Learned estimates of DFT results for materials that may not exist (not first-principles results)

| Crystal | Space group | Theory | Estimated energy gap including spin-orbit interaction [eV] |
|---|---|---|---|
| sodium calcium tin fluoride NaCaSnF<sub>5</sub> | Cm | ML-HSE06 | 4.8 |